ML estimates for known or invented materials

[ML-DFT (r2SCAN)] Bi2CaCr8Ge6La3 (space group P3m1): estimated E_gap = 0.0 eV
[ML-r²SCAN0] Al8LiN11SrTl2 (space group P1): estimated E_gap = 3.6 eV
[ML-DFT (r2SCAN)] amorphous SiO2/HfO2 with an oxide layer of 75% In and 25% Sc (remark: a learned potential made the glass; this method failed a lab check; the HfO2 is largely crystalline): gate threshold voltage shift = -0.14 V
[ML-r²SCAN on a learned potential's paths] B10La2MgO19 (space group C2), migration of the magnesium interstitial, ion charge: 2, path: the easiest: migration barrier = 1.5 eV
[ML-DFT (r2SCAN)] ThSi2-type Si2Yb, (213) surface plane: workfunction = 4.0 eV
[ML-DFT (r2SCAN)] Ga2H8KNa (space group C2/c): ΔE_f = -0.2 eV atom⁻¹
[ML-r²SCAN+rVV10 with HSE06 band edges] AgInMg2Se4 (space group Cm), substitutional aluminum impurity at the magnesium site, in the growth regime where the defect forms most readily (remark: further charges may be stable): defect formation energy E^f for a mid-gap Fermi level = 0.1 eV
[ML-r²SCAN+rVV10] glassy Zr-C-H (39 at.% C and 6 at.% H, balance Zr, mass density 1.824 g cm⁻³) (remark: a learned potential made the glass): modulus of elasticity = 120 GPa
[ML-DFT (r2SCAN)] As3Co6MgP (space group P-6m2): shear modulus μ = 86 GPa
[ML-r²SCAN with HSE06 band edges] HfW2 on InGaAs2(110) (remark: this method failed a lab check): E_c − E_F at the interface = -0.2 eV
[ML-DFT (r2SCAN)] InN4TaZr (space group C2/m): estimated E_gap = 1.0 eV
[ML-DFT (r2SCAN)] Y2ZrAg (space group P4/mmm), neutral Y vacancy, Y-rich: formation energy = 2.1 eV